Machine-learning estimates, not calculations

[ML-HSE06] argutite (germania), vacancy–Ag complex (Vac_{Ge}–Ag_{Ge}): binding energy (positive if they attract) (Ag_Ge(-2) + v_Ge(0) → Ag_Ge–v_Ge(-2)) = 1.54 eV